Q: What does ML-DFT (r2SCAN) give for Ta₇Ru₅ in Cccm?
A: The plasma frequency ωp is 3.43 eV.

Task: estimate the ML-DFT (r2SCAN) result for Na₁₅Ca₁₁Ga₈Fe₂Pd₃ in P6̄2m.
Answer: plasma frequency ωp 2.12 eV